Estimates for ideal, clean interfaces

[ML-r2SCAN+rVV10] P42/mnm SnO2(100) on C2/m In2Si2O7(010): W_sep = 0.95 J m⁻²
[ML-r2SCAN+rVV10] cubic ThTe (110) grown on tetragonal WSi2 (110): W_sep = 2.5 J m⁻²